Output of a DFT surrogate for real and hypothetical materials (not simulated directly)

Formula, Space group, Functional, Predicted direct band gap with SOC [eV]
NiV2O6, "Pbca, No. 61", ML-HSE06 hybrid DFT, 3.2